Task: estimate the ML-r2SCAN shifted to the HSE06 gap result for orthorhombic O5SrV2 [Cccm].
Answer: absorption coefficient at 589 nm from direct transitions 0.0 per μm

Q: What does ML-r2SCAN give for C16H14N2O3S2 [P-1] (at 300 K)?
A: The lattice thermal conductivity along [001] is 1.45 W/(m K).

Task: estimate the ML-r2SCAN+U and HSE06 result for TiCd3O9 [Cc].
Answer: largest longitudinal piezoelectric stress constant 1.26 C/m2

Task: estimate the ML-r2SCAN result for trigonal F6GeTl2 [P-3m1].
Answer: electron mass parallel to the c-axis 0.72 m_0

Q: What does ML-r2SCAN+rVV10 shifted to the HSE06 gap give for monoclinic As3IZn2 [C2/c]?
A: The direct absorption onset at α = 10 μm⁻¹ is 2.48 eV.

Task: estimate the ML-r2SCAN result for NaYAl2C4 [Amm2].
Answer: total density of states (TDOS) at E_F 0.179 per eV per atom

Q: What does ML-r2SCAN+rVV10 give for monoclinic C5H6N3NaO7 [P21/m]?
A: The estimated change in the smallest direct energy gap per unit volumetric strain is 0.91 eV.

Task: estimate the ML-r2SCAN+rVV10 result for amorphous Sn64As30Hf6 oxide (remark: a learned potential made the glass).
Answer: mean nearest-neighbour bond distance 1.998 Å